Ag3Rb3Nb2S8 in P1 was studied in ML-r2SCANh, where its total (electronic + ionic) dielectric constant equals 6.9.

Within ML-r2SCAN and HSE06, Ho2Cr2O7 in P1 is found to have a total (electronic + ionic) dielectric constant of 22.6.

TlYS3 in P63cm was studied in ML-r²SCAN, where its total (electronic + ionic) dielectric constant equals 17.3.

Ba8Ti3Zr5O24 in Cc was studied in ML-r²SCAN, where its total (electronic + ionic) dielectric constant equals 68.

Within ML-r2SCAN+U and HSE06, apatite-type Ba5Mn3O12F is found to have a total (electronic + ionic) dielectric constant of 11.4.

Within ML-r2SCAN and r2SCAN+rVV10, AsTeBr in Amm2 is found to have a total (electronic + ionic) dielectric constant of 26.9.

Within ML-r2SCAN+U and HSE06, FeMnInO6 in P-31c is found to have a total (electronic + ionic) dielectric constant of 22.3.

Ca5CdSi3Se8S4 in Cc was studied in ML-r2SCAN and r2SCAN+rVV10, where its total (electronic + ionic) dielectric constant equals 13.2.